{"compound": "Cu2AgF6", "space_group": "C2/m", "method": "ML-r2SCAN", "shear modulus [GPa]": 18.0}
{"compound": "amorphous BaTaOx (Ba:Ta = 85:15)", "method": "ML-r²SCAN+rVV10", "remark": "a learned potential made the glass", "density ρ [g/cm³]": 5.86}
{"compound": "Y3CuGeSe7", "space_group": "P6_3", "system": "Sb replacing Ge (Sb_Ge)", "method": "ML-r²SCAN with HSE06 band edges", "remark": "further charges may be stable", "charge-state transition level (0/+1) referenced to the VBM [eV]": 1.18}
{"compound": "Ag16Ca8Ga7AlF56", "space_group": "C2/m", "method": "ML-r2SCAN", "estimated Eg [eV]": 2.36}
{"compound": "amorphous Ge–Se–S (19 at.% Ge, 69 at.% Se and 12 at.% S)", "method": "ML-r²SCAN+rVV10", "remark": "a learned potential made the glass", "formation energy [eV atom⁻¹]": -0.09}
{"compound": "Ag2ZrSe3", "space_group": "C2/m", "system": "Ag self-interstitial (Ag_i)", "method": "ML-r²SCAN with HSE06 band edges", "remark": "further charges may be stable", "charge-state transition level (0/+1) referenced to the VBM [eV]": 1.30}
{"compound": "amorphous Si0.46Ta0.26Ti0.26Al0.02Ox", "method": "ML-HSE06", "remark": "a learned potential made the glass", "estimated electronic gap counting tail states [eV]": 4.61}
{"compound": "PdAuBi", "space_group": "Cmcm", "method": "ML-r2SCAN", "estimated Eg [eV]": 0.00}
{"compound": "CrRh14Cu", "space_group": "Cm", "method": "ML-r2SCAN", "formation energy [eV atom⁻¹]": -0.01}
{"compound": "amorphous C (2.375 g/cc)", "method": "ML-r²SCAN+rVV10", "remark": "a learned potential made the glass", "formation energy [eV atom⁻¹]": 0.56}
{"compound": "Sr5ZrSn3O13", "space_group": "P-3m1", "method": "ML-r2SCAN", "electronic part of the relative permittivity (εel)": 3.86}
{"compound": "HfCr3V2C2", "space_group": "P3m1", "method": "ML-r2SCAN", "unscreened plasma frequency [eV]": 1.88}